Surrogate-model predictions

Q: What does ML-estimated r2SCAN+rVV10 give for MgI2(0001) [P-3m1] on AlF3(0001) [R-3c]?
A: The separation work is 0.2 J m-2.

Q: What does ML-estimated r2SCAN+rVV10 give for Pd2Ge(10-10) [P-62m] on Ba2PbO4(001) [I4/mmm] (remark: this method failed a lab check: work of separation)?
A: The separation work is 1.3 J m-2.

Q: What does ML-estimated r2SCAN+rVV10 give for Ru(10-10) [P63/mmc] on NbP(101) [I41md]?
A: The separation work is 4.5 J m-2.

Task: estimate the ML-estimated r2SCAN+rVV10 result for YNi2(110) [Fd-3m] on Ti3Se4(10-10) [P63/m].
Answer: separation work 2.1 J m-2

Task: estimate the ML-estimated r2SCAN+rVV10 result for NiAl(110) [Pm-3m] on CoGe(110) [C2/m].
Answer: separation work 3.3 J m-2

Q: What does ML-estimated r2SCAN+rVV10 give for Ca(100) [Fm-3m] on Ti3AlC(100) [Pm-3m]?
A: The separation work is 1.5 J m-2.

Q: What does ML-estimated r2SCAN+rVV10 give for Pm-3m ZrRh3(110) on Im-3m Mo(111)?
A: The separation work is 5.4 J m-2.

Task: estimate the ML-estimated r2SCAN+rVV10 result for Cr2AlC(0001) [P63/mmc] on ScSe(100) [Fm-3m].
Answer: separation work 2.3 J m-2

Q: What does ML-estimated r2SCAN+rVV10 give for Pm-3m VIr3(111) on P63/mmc CaIn2P2(0001) (remark: this method failed a lab check: work of separation)?
A: The separation work is 2.7 J m-2.

Task: estimate the ML-estimated r2SCAN+rVV10 result for P63/mmc NbSe2(0001) on P-62m TaN(10-11).
Answer: separation work 1.3 J m-2

Task: estimate the ML-estimated r2SCAN+rVV10 result for PtSi(100) [Pnma] on CoPt(101) [P4/mmm].
Answer: separation work 3.3 J m-2

Q: What does ML-estimated r2SCAN+rVV10 give for Pnma CaH2(001) on P63/mmc CaIn2P2(0001)?
A: The separation work is 1.1 J m-2.

Task: estimate the ML-estimated r2SCAN+rVV10 result for Ta4N5(100) [I4/m] on ZrSiSe(001) [P4/nmm].
Answer: separation work 1.2 J m-2

Task: estimate the ML-estimated r2SCAN+rVV10 result for Be(0001) [P63/mmc] on ZnSe(111)B [F-43m] (remark: this method failed a lab check: work of separation).
Answer: separation work 0.7 J m-2

Q: What does ML-estimated r2SCAN+rVV10 give for TaB2(0001) [P6/mmm] on ZnO(0001)A [P63mc] (remark: this method failed a lab check: work of separation)?
A: The separation work is 4.2 J m-2.

Q: What does ML-estimated r2SCAN+rVV10 give for BaTe3(100) [P-421m] on Ba2ZnN2(101) [I4/mmm]?
A: The separation work is 0.4 J m-2.

Task: estimate the ML-estimated r2SCAN+rVV10 result for YSi(001) [Cmcm] on CoGe(110) [C2/m].
Answer: separation work 2.7 J m-2

Task: estimate the ML-estimated r2SCAN+rVV10 result for Ce(001) on top of rock salt-type NbC(001) (remark: this method has passed no lab check, and failed one on pairs that react).
Answer: ideal work of separation (W_sep) 2.4 J m-2

Q: What does ML-estimated r2SCAN+rVV10 give for HfTe3(001) [P21/m] on MgMoN2(0001) [P63/mmc] (remark: this method failed a lab check: work of separation)?
A: The separation work is 1.4 J m-2.

Task: estimate the ML-estimated r2SCAN+rVV10 result for P6/mmm AlB2(10-11) on Im-3m Na(111).
Answer: separation work 1.2 J m-2

Q: What does ML-estimated r2SCAN+rVV10 give for ZnIn2Se4(100) [I-4] on LaN(100) [Fm-3m]?
A: The separation work is 0.5 J m-2.

Task: estimate the ML-estimated r2SCAN+rVV10 result for P4/nmm TaMoN(001) on Pbcn V2C(010).
Answer: separation work 3 J m-2

Task: estimate the ML-estimated r2SCAN+rVV10 result for Fm-3m Ag(110) on Pa-3 PtP2(110) (remark: this method failed a lab check: work of separation).
Answer: separation work 2.2 J m-2

Task: estimate the ML-estimated r2SCAN+rVV10 result for CuAu(101) on top of α-MoB-type WB(112) (remark: this method has passed no lab check, and failed one on pairs that react).
Answer: ideal work of separation (W_sep) 3 J m-2